Estimated by a model fitted to DFT

When the nearest-neighbour configuration of the Cu_i defect and Si substituting for C in 4H-SiC in P63mc is calculated with ML-HSE06, the binding energy (positive if they attract) (Si_C(0) + Cu_i(0) → Si_C–Cu_i(0)) is 0.53 eV.
We ran ML-predicted HSE06 on the Be_Ga-Cd_Ga complex in cubic GaAs and found that its binding energy (positive if they attract) (between neutral defects) is -0.24 eV.
We ran ML-estimated HSE06 on the Zr_Ga-Mn_i pair in beta-Ga2O3 and found that its binding energy (attraction positive) for Zr_Ga(+1) + Mn_i(+1) → Zr_Ga–Mn_i(+2) is -0.39 eV.
When Sr occupying one Mg site with substitutional Ti on the Mg site as its nearest neighbour in rock-salt MgO is calculated with ML-estimated HSE06, the charge-conserving binding energy for Sr_Mg(0) + Ti_Mg(0) → Sr_Mg–Ti_Mg(0) is 0.13 eV.